Surrogate-model predictions

Formula, Symmetry, System, Functional, Remark, Result
baddeleyite-type HfO2, -, pair made of a vanadium interstitial defect and a Mg substitutional on Hf, surrogate HSE06, -, binding energy (positive if they attract) (Mg_Hf(-2) + vanadium_i(-1) → Mg_Hf–vanadium_i(-3)) 0.04 eV
4H-SiC, P6_3mc, Be–Ga complex (Be_i–Ga_Si), ML-predicted HSE06, shallow levels aren't counted, transition level above valence band (+1/-1) 2.68 eV
hexagonal GaN, -, vacancy–I complex (V_N–I_N), surrogate HSE06, shallow levels aren't counted, transition level above valence band (+3/+2) 1.94 eV